Neural-network predictions

[ML-r²SCAN with HSE06 band edges] SiS2 in P21/c, Sn incorporated on the Si sublattice (remark: further charges may be stable): (-/0) charge transition level above the VBM = 3.24 eV
[ML-r²SCAN with HSE06 band edges] ordered AlSb0.125As0.875 in F-43m, C incorporated on the As sublattice (remark: further charges may be stable): (-/0) charge transition level above the VBM = 0.09 eV
[ML-r²SCAN+rVV10 with HSE06 band edges] ordered Ga0.75Al0.25Sb in P-43m, Mg incorporated on the Ga sublattice (remark: further charges may be stable): (-/0) charge transition level above the VBM = 0.01 eV
[ML-r²SCAN with HSE06 band edges] Cs2KScF6 in Fm-3m, Sc antisite on the K site (remark: further charges may be stable): (-/0) charge transition level above the VBM = 8.23 eV
[ML-r²SCAN with HSE06 band edges] K4Ti3S14 in C2/c, Ti monovacancy (remark: further charges may be stable): (-/0) charge transition level above the VBM = 1.14 eV
[ML-r²SCAN with HSE06 band edges] NaCaSiO3(OH) in P21, Li incorporated on the Ca sublattice (remark: further charges may be stable): (-/0) charge transition level above the VBM = 1.85 eV
[ML-DD-RSH-CAM] BaTaF7 in Pa-3, W incorporated on the Ta sublattice (remark: further charges may be stable): (-/0) charge transition level above the VBM = 8.00 eV
[ML-r²SCAN with HSE06 band edges] Ti2WO4(PO4)2 in Pbcn, O interstitial (remark: further charges may be stable): (-/0) charge transition level above the VBM = 2.68 eV
[ML-HSE] MgGeTe2 in R-3m, Li incorporated on the Mg sublattice (remark: further charges may be stable): (-/0) charge transition level above the VBM = 0.00 eV
[ML-r²SCAN+rVV10 with HSE06 band edges] Y3Au3Bi4 in I-43d, Ca incorporated on the Y sublattice (remark: further charges may be stable): (-/0) charge transition level above the VBM = 0.00 eV
[ML-r²SCAN with HSE06 band edges] BaAl(BO3)F2 in P-62c, Be on B's site (remark: further charges may be stable): (-/0) charge transition level above the VBM = 2.02 eV
[ML-HSE] CuGaS2 in I-42d, S antisite on the Ga site (remark: further charges may be stable): (-/0) charge transition level above the VBM = 0.89 eV